A fitted model's guesses for materials that may not exist (not simulated directly):

Within ML-DFT-HSE06, the (0001) surface of CoSn(BO3)2 (R-3) (from the bulk band edges) is found to have an ionization energy of 6.39 eV.

Within ML-DFT-r2SCAN, the (010) surface of NaCaAlN2 (P21/c) (from the bulk band edges) is found to have an ionization energy of 2.88 eV.